Values estimated by a neural network (not simulated directly).

rhombohedral CuPrS3 (space group R-3, #148) | ML-r2SCAN+rVV10 (remark: 4f levels left out) | first-order pressure coefficient of the electronic gap: -15 meV/GPa
triclinic C10H20N4O3 (space group P-1, #2) | ML-r2SCAN+rVV10 | first-order pressure coefficient of the electronic gap: -39 meV/GPa
Al3O4F (space group Cc) | ML-r2SCAN | first-order pressure coefficient of the electronic gap: 55 meV/GPa
orthorhombic CsLiThSe3 (space group Cmcm, #63) | ML-r2SCAN+rVV10 | first-order pressure coefficient of the electronic gap: -58 meV/GPa
tetragonal MgHgTe2 (space group P-421c, #114) | ML-r2SCAN+rVV10 | first-order pressure coefficient of the electronic gap: 75 meV/GPa
Rb2ZrO3 (space group P63/mcm) | ML-r2SCAN | first-order pressure coefficient of the electronic gap: 35 meV/GPa
Ba5CaTe6 (space group C2/m) | ML-r2SCAN+rVV10 | first-order pressure coefficient of the electronic gap: -64 meV/GPa
monoclinic K5SrTi2FeF17 (space group C2/c, #15) | ML-r2SCAN+U | first-order pressure coefficient of the electronic gap: -25 meV/GPa